Estimates for ideal, clean interfaces

compound & functional & ideal work of separation (W_sep) [J m-2] \\
\hline
C2/c neodymium metaborate (10-1)/P2₁3 zirconium oxysulfide (100) junction & estimated r²SCAN+rVV10 & 1.43 \\
Fm-3m TiN(100) on Pm-3m YPd3(111) & estimated r²SCAN+rVV10 & 1.96 \\
I4/mmm Y₂BiO₂(103)/Pnma nickel germanide (101) junction & estimated r²SCAN+rVV10 & 1.51 \\
Fddd BaAu₂P₄(001)/Pna2₁ cadmium diphosphide (100) junction & estimated r²SCAN+rVV10 & 1 \\